Estimates from a network trained on simulations for possibly hypothetical materials.

formula; space group; functional; hole mass [m0]
PdInTaO6; P42nm; ML-r2SCAN; 3.03
V5Mo2O19; Pm; ML-r2SCAN+U; 5.2
Y16TiMo15O48; P-1; ML-r2SCAN; 8.6
Ba5Mg2Bi2Sb12; P21/c; ML-r2SCAN+rVV10; 0.63
CsRbBiBr6; C2; ML-r2SCAN+rVV10; 15.2
ScGa(TeO3)3; P212121; ML-r2SCAN; 4.8
P2N7H12I; P-1; ML-r2SCAN+rVV10; 5.4
Hf2SnO6; P63/m; ML-r2SCAN+U; 2.78